{"compound": "Pm-3m SrTiO3(110) on P63/mmc MoTe2(0001)", "method": "ML-r²SCAN+rVV10 with HSE06 band edges", "valence-band edge of the film above that of the substrate [eV]": -2.03}
{"compound": "Pbam Ca2SnO4(010) on Fm-3m TmN(100)", "method": "ML-r²SCAN+rVV10 with HSE06 band edges", "remark": "4f levels left out", "valence-band edge of the film above that of the substrate [eV]": -2.83}
{"compound": "Fm-3m LuN(100) on P63/mmc GaSe(0001)", "method": "ML-r²SCAN+rVV10 with HSE06 band edges", "valence-band edge of the film above that of the substrate [eV]": 1.35}
{"compound": "Ca₂Nb₂O₇(110) [Fd3̄m] covered by ScNiBi(110) [F4̄3m]", "method": "ML-r²SCAN+rVV10 with HSE06 band edges", "valence-band edge of the film above that of the substrate [eV]": 2.93}
{"compound": "Ge(111) [Fd3̄m] covered by PrBr₃(101̄0) [P6₃/m]", "method": "ML-r²SCAN+rVV10 with HSE06 band edges", "remark": "4f levels left out", "valence-band edge of the film above that of the substrate [eV]": -2.95}
{"compound": "CaPtO₃(001) [Cmcm] covered by SrS(100) [Fm3̄m], lattice match 2", "method": "ML-r²SCAN+rVV10 with HSE06 band edges", "valence-band edge of the film above that of the substrate [eV]": 0.46}
{"compound": "NiFe₂O₄(100) [Imma] [spinel (110)] covered by ZnO(112̄0) [P6₃mc]", "method": "ML-r²SCAN+rVV10 with HSE06 band edges", "valence-band edge of the film above that of the substrate [eV]": -0.78}
{"compound": "ZnV₂O₆(101̄) [C2/m] covered by SnO(001) [P4/nmm], lattice match 2", "method": "ML-r²SCAN+rVV10 with HSE06 band edges", "valence-band edge of the film above that of the substrate [eV]": 3.12}
{"compound": "Ag₂ZnSnS₄(001) [I4̄2m] covered by RbErO₂(0001) [R3̄m]", "method": "ML-r²SCAN+rVV10 with HSE06 band edges", "remark": "4f levels left out", "valence-band edge of the film above that of the substrate [eV]": 0.46}
{"compound": "AlN(101̄0) [P6₃mc] covered by SiC(111)B [F4̄3m]", "method": "ML-r²SCAN+rVV10 with HSE06 band edges", "valence-band edge of the film above that of the substrate [eV]": 1.49}
{"compound": "NaTmS₂(0001) [R3̄m] covered by InP(110) [F4̄3m]", "method": "ML-r²SCAN+rVV10 with HSE06 band edges", "remark": "4f levels left out", "valence-band edge of the film above that of the substrate [eV]": -0.75}
{"compound": "V₂O₅(001) [P2₁/m] covered by Sb₂TeSe₂(0001) [R3m]", "method": "ML-r²SCAN+rVV10 with HSE06 band edges", "valence-band edge of the film above that of the substrate [eV]": 2.37}
{"compound": "Ba₂CaWO₆(001) [I4/m] covered by SrV₂O₆(001) [Pnma], lattice match 3", "method": "ML-r²SCAN+rVV10 with HSE06 band edges", "valence-band edge of the film above that of the substrate [eV]": -0.58}
{"compound": "WSe₂(0001) [P6₃/mmc] covered by Cu₃VSe₄(110) [P4̄3m]", "method": "ML-r²SCAN+rVV10 with HSE06 band edges", "valence-band edge of the film above that of the substrate [eV]": 0.55}
{"compound": "CuSiS₂(101) [I4̄2d] covered by SrMg₂Bi₂(0001) [P3̄m1]", "method": "ML-r²SCAN+rVV10 with HSE06 band edges", "valence-band edge of the film above that of the substrate [eV]": 1.47}
{"compound": "CuInS₂(101) [I4̄2d] covered by La₄O₄Se₃(100) [Amm2]", "method": "ML-r²SCAN+rVV10 with HSE06 band edges", "valence-band edge of the film above that of the substrate [eV]": -0.14}